Approximate values from a learned model for known or invented materials (not simulated directly):

Calculations on MoO7Ta2 in P4/mmm with ML-r²SCAN+U+rVV10 yield a predicted band gap of 0.19 eV.
Calculations on HfInNbO6 in P31m with ML-DFT-r2SCAN yield a predicted band gap of 3.47 eV.